Machine-learning estimates, not calculations

crystal	space group	system	method	result
Ga2O3	C2/m	Co migration by the interstitial mechanism, β-phase, charge +2	ML-estimated r²SCAN	migration barrier 0.32 eV
B3 AlAs	-	silicon-phosphorus pair (SiAl–PAl)	ML-estimated HSE	Eb for (P(Al)-Si(Al))^3+ from P(Al)^2+ + Si(Al)^+ (positive = bound) -0.69 eV
theta-Al2O3	-	rhenium-lutetium pair (ReAl–LuAl)	ML-HSE	Eb for EF at the CBM (positive = bound) 0.29 eV
MgO	Fm-3m	Co migration by the interstitial mechanism, rock-salt, charge +3	ML-r²SCAN	migration barrier 0.85 eV